Estimates for ideal, clean interfaces

We ran ML-estimated r2SCAN+rVV10 on cubic Rb$_{3}$AuO(100) with a hexagonal Hf(0001) overlayer (remark: this method failed a lab check: work of separation) and found that its ideal work of separation (W$_{sep}$) is 1.15 J/m^2.
We ran ML-estimated r2SCAN+rVV10 on I4/mmm TaNi2(110) on Fm-3m CrN(100) (remark: this method failed a lab check: work of separation) and found that its ideal work of separation (W$_{sep}$) is 2.43 J/m^2.